Rough figures, taken from calculations and perturbed at random

Calculations on the Zr_Hf-H_i complex in monoclinic HfO2 with approximate HSE06 yield a stabilization energy of the pair in Zr_Hf(0) + H_i(-1) → Zr_Hf–H_i(-1) of 0.39 eV. Calculations on a scandium atom occupying a zirconium site paired with titanium replacing a zirconium atom in monoclinic ZrO2 with approximate HSE06 yield a neutral complex dissociation energy of -0.1 eV. With approximate HSE06, we obtain for a vacant silicon site next to a H_i interstitial in 3C-SiC (remark: v_Si–H_i(+1) can rearrange into a lower defect; v_Si–H_i can rearrange into a lower defect; v_Si(+1) can rearrange into a lower defect; v_Si can rearrange into a lower defect) a binding energy when E_F lies at the valence band's top of 2.56 eV.